- tetragonal H4NO2Sb (I4mm): ML-r2SCAN+rVV10 bulk elastic modulus 29 GPa
- cubic Hf3Zn (Pm-3m): ML-r²SCAN bulk elastic modulus 112 GPa
- Pb12Sn11TcO35Cl (P4mm): ML-r²SCAN bulk elastic modulus 87 GPa
- orthorhombic B12HfOs3Ta8 (Pmm2): ML-r²SCAN bulk elastic modulus 314 GPa
- trigonal Sc3Si2 (P-3m1): ML-r2SCAN+rVV10 bulk elastic modulus 85 GPa
- hexagonal IrScTh (P-62m): ML-r²SCAN bulk elastic modulus 109 GPa
- Nb7Cr7Co19Pd3 (P-1): ML-r²SCAN bulk elastic modulus 178 GPa
- tetragonal Ir2RhV3 (P4/mmm): ML-r²SCAN bulk elastic modulus 264 GPa
- AlTiN2 (P4/mmm): ML-r²SCAN bulk elastic modulus 278 GPa
- TaRh3Lu2 (Pm): ML-r²SCAN bulk elastic modulus 155 GPa
- monoclinic Ni3Pt4 (C2/c): ML-r²SCAN bulk elastic modulus 229 GPa
- triclinic F12Mg2Mn2NaO2V2 (P1): ML-r2SCAN+U bulk elastic modulus 73 GPa
- Nd14O20Se (P4212): ML-r2SCAN+U bulk elastic modulus 116 GPa
- monoclinic Al4Pd2Sc3 (C2/m): ML-r²SCAN bulk elastic modulus 103 GPa
- tetragonal CsIr7Se22Ti47 (I4mm): ML-r²SCAN bulk elastic modulus 67 GPa
- monoclinic Al3PdY (P2_1/m): ML-r²SCAN bulk elastic modulus 99 GPa